Values estimated by a neural network:

crystal, space group, case, theory, remark, result
C₆H₆AgNO₂, "P2₁/c, monoclinic", -, ML-r2SCAN+rVV10, -, hole mass 4.6 m_e
Al₂Ge₂O₇, "C2/c, monoclinic", interstitial N, "an ML model of the study of a defect (r2SCAN, against HSE06's band edges, with one trapped carrier's self-interaction removed)", further charges may be stable, "defect's formation energy in mid-gap, under the growth that favours it 5.11 eV"